crystal	space group	system	theory	result
monoclinic Sr₄MnCo₃Ge₈O₂₄	#6	-	ML-r2SCAN+U	largest local spin moment inside an integration sphere 3.8 Bohr magnetons
trigonal MgSiTeO₆	#149	-	ML-r2SCAN shifted to the HSE06 gap	n(E ⊥ c) at 589 nm 1.9
triclinic S₁₆H₁₁OCl	#1	-	ML-r2SCAN+rVV10 shifted to the HSE06 gap	direct contribution to the absorption coefficient at 589 nm 0 per μm
MgBe4Se3S2	Cmc21	-	ML-r2SCAN+rVV10	estimated min. direct gap 3.7 eV
monoclinic Fe(NH₃)₂C₂O₄	#15	-	ML-r2SCAN+U+rVV10	Debye temperature Θ_D based on the mean phonon frequency ⟨ω⟩ 1985 K
trigonal Cu₂CdSiSe₄	#147	-	ML-DFT (r2SCAN)	frequency of the highest polar LO mode 429 cm⁻¹
XeIF₇(112) [I4/m] with a ruthenium dioxide (100) [P4₂/mnm] overlayer	-	-	ML-r2SCAN+rVV10	interfacial dipole -0.7 eV
Cr7Si	P21/m	-	ML-DFT (r2SCAN)	largest atom-resolved magnetic moment 2.8 Bohr magnetons
tetragonal Ba₂AlBiTe₅RuS₂	#129	-	ML-r2SCAN+rVV10	ab-plane hole mass 0.6 m_0
orthorhombic HfZr₂IrAg₂Al₃	#38	-	ML-DFT (r2SCAN)	shear wave velocity 2.6 km/s
cubic Mg₄B₆O₁₂Se	#217	-	ML-DFT (r2SCAN)	phonon contribution to the Helmholtz free energy (T = 600 K) 39 meV atom⁻¹
orthorhombic Sr₂MgCrN₄(001)	#31	from the bulk band edges	ML-DFT (r2SCAN)	conduction band minimum below the vacuum level 1.2 eV